ML-r2SCAN gives a neutral manganese-site vacancy (V_Mn) in intermetallic MnIr4Al5 [P4/mmm] (Mn-rich) a ΔE_f of 0.53 eV.
ML-r2SCAN gives a neutral titanium-site vacancy (V_Ti) in calcium manganese titanium nitride (CaMnTiN3) [Pnma] (Ti-rich) a ΔE_f of 6.39 eV.
ML-r2SCAN gives a neutral oxygen-site vacancy (V_O) in lithium manganese oxide (Li4MnO3) [P63/mmc] (O-rich) a ΔE_f of 6.03 eV.
ML-r2SCAN predicts that a neutral Sc vacancy in ScCu [Pm-3m] (Sc-rich) has a ΔE_f of 2.02 eV.
ML-r2SCAN predicts that a neutral oxygen-site vacancy (V_O) in iridium ruthenium oxide (IrRu2O6) [P42/mnm] (O-rich) has a ΔE_f of 3.90 eV.
ML-r2SCAN gives a neutral iron-site vacancy (V_Fe) in gallium iron oxide (GaFeO3) [R3c] (Fe-rich) a ΔE_f of 7.19 eV.
ML-r2SCAN predicts that a neutral N vacancy in Sc8AlInN10 [P-1] (N-rich) has a ΔE_f of 2.41 eV.
ML-r²SCAN+rVV10 gives a neutral oxygen-site vacancy (V_O) in indium lutetium oxide (InLuO3) [C2/m] (O-rich) a ΔE_f of 4.43 eV.